Machine-learning estimates, not calculations

SiC [F-43m], Ti migration by the vacancy mechanism, 3C, on C's site, paired with a vacancy of C, charge +1 by ML-predicted HSE → migration barrier 6.02 eV
rutile germanium oxide, migration of the palladium interstitial, singly positive by estimated r²SCAN → migration barrier 0.44 eV
germanium, substitutional antimony impurity neighboring a nitrogen interstitial by ML-estimated HSE → Eb for Sb_Ge^+ + N_i^- → (Sb_Ge–N_i)^0 (positive = bound) 0.57 eV
alpha-aluminium oxide [R-3c], fluorine substituting for oxygen neighboring manganese substituting for aluminum by ML-predicted HSE (remark: shallow levels aren't counted) → (+/0) charge transition level above the VBM 2.92 eV